| compound | space group | method | estimated E<sub>g</sub> [eV] |
|---|---|---|---|
| Si2Li2PaTe4 | C2/m | ML-HSE06 | 0.9 |
| Th<sub>3</sub>Al<sub>4</sub>Cu<sub>2</sub> | P6/mmm, hexagonal | ML-HSE06 | 0.0 |